Machine-learning estimates, not calculations

[ML-predicted r2SCAN+rVV10] lithium metasilicate-type Li2SiO3(100)–La(111) interface (remark: this method failed a lab check: a work of adhesion's change between two substrates): interfacial work of separation = 0.69 J m-2
[ML-predicted r2SCAN+rVV10] ThNi2(10-10) [P6/mmm] deposited on Ta2C(01-11) [P-3m1]: interfacial work of separation = 4.12 J m-2